compound	space group	method	remark	maximum atomic magnetic moment μ_max [Bohr magnetons]
Ir₂NiDy₂Ca₂Sr₂O₁₁	C2/m	ML-r²SCAN	4f moments left out	1.59